Estimates for ideal, clean interfaces

compound, functional, remark, work of separation [J m⁻²]
film of tetragonal BaNb7O9(001) on cubic CdTe(100), surrogate r²SCAN+rVV10, this method failed a lab check: work of separation, 0.79
film of rhombohedral Ni3C(01-12) on tetragonal YVO4(110), surrogate r²SCAN+rVV10, this method failed a lab check: work of separation, 1.27
film of cubic PmPo(100) on cubic ScPdSb(110), surrogate r²SCAN+rVV10, this method failed a lab check: work of separation, 1.33
film of tetragonal La2O2Te(102) on orthorhombic ZnSb(100), surrogate r²SCAN+rVV10, -, 0.37
Ta(110) on top of MoN(10−11), surrogate r²SCAN+rVV10, "this method has passed no lab check, and failed one on pairs that react", 4.62
film of tetragonal TiAl(001) on hexagonal Dy(10-10), surrogate r²SCAN+rVV10, -, 2.94
film of cubic VIr3(100) on trigonal Ni2In3(0001), surrogate r²SCAN+rVV10, -, 3.45
film of orthorhombic LaAsTe(100) on tetragonal LaOF(101), surrogate r²SCAN+rVV10, -, 0.57
film of rhombohedral MnTiO3(0001) on trigonal BaMg2P2(0001), surrogate r²SCAN+rVV10, -, 1.41
Pt3Sn(111) on top of SrMoO4(001), surrogate r²SCAN+rVV10, this method failed a lab check: a work of adhesion's change between two substrates, 0.7
film of trigonal Ta2N(10-10) on rhombohedral AgScO2(01-12), surrogate r²SCAN+rVV10, this method failed a lab check: work of separation, 2.53
R-3m PdCoO2(0001) on I41/amd ThCl4(100), surrogate r²SCAN+rVV10, this method failed a lab check: work of separation, 0.71
film of rhombohedral Bi(01-12) on trigonal Sc2C(01-11), surrogate r²SCAN+rVV10, -, 1.8
film of cubic PrMg(110) on orthorhombic Ru5Si3(110), surrogate r²SCAN+rVV10, -, 3.67
film of hexagonal Zr3Al3C5(0001) on orthorhombic ThSe2(001), surrogate r²SCAN+rVV10, this method failed a lab check: work of separation, 1.5
film of cubic V(100) on trigonal Ba5Ta4O15(0001), surrogate r²SCAN+rVV10, this method failed a lab check: work of separation, 1.37
Cmcm ZrSi(010) on P-43m Cu3NbS4(100), surrogate r²SCAN+rVV10, this method failed a lab check: work of separation, 1.27
film of cubic Au(100) on tetragonal Ca4P2O(001), surrogate r²SCAN+rVV10, this method failed a lab check: work of separation, 1.46
film of cubic Ac(110) on cubic YNiBi(110), surrogate r²SCAN+rVV10, this method failed a lab check: work of separation, 1.66
film of hexagonal Ru(10-10) on trigonal Ac2O3(0001), surrogate r²SCAN+rVV10, this method failed a lab check: work of separation, 1.98
film of monoclinic Zn3Mo2O9(001) on monoclinic LuNbO4(010), surrogate r²SCAN+rVV10, -, 1.27
film of cubic TbHg(100) on orthorhombic Cu3Sn(100), surrogate r²SCAN+rVV10, -, 2.5
film of hexagonal Nb2GaC(0001) on tetragonal NbIr(101), surrogate r²SCAN+rVV10, -, 4.96
film of cubic PrHg(111) on cubic InSb(100), surrogate r²SCAN+rVV10, this method failed a lab check: work of separation, 2.11
film of orthorhombic NbB(001) on rhombohedral BiFeO3(11-20), surrogate r²SCAN+rVV10, this method failed a lab check: work of separation, 2.98
film of orthorhombic Cu3Al(100) on rhombohedral Bi2Te2Se(0001), surrogate r²SCAN+rVV10, this method failed a lab check: work of separation, 0.65
R-3 Pd20Te7(01-12) on Fm-3m Pt(100), surrogate r²SCAN+rVV10, -, 3.1
film of cubic Ag(100) on cubic NdZn(110), surrogate r²SCAN+rVV10, -, 2.06
film of cubic Co(111) on trigonal SrMg2Sb2(0001), surrogate r²SCAN+rVV10, this method failed a lab check: work of separation, 1.58
film of cubic Na2S(111) on tetragonal FeGa3(111), surrogate r²SCAN+rVV10, -, 0.68
film of cubic Pd(111) on hexagonal CaAgP(10-10), surrogate r²SCAN+rVV10, this method failed a lab check: work of separation, 2.94
film of hexagonal Hf(0001) on cubic CsBr(110), surrogate r²SCAN+rVV10, this method failed a lab check: work of separation, 0.59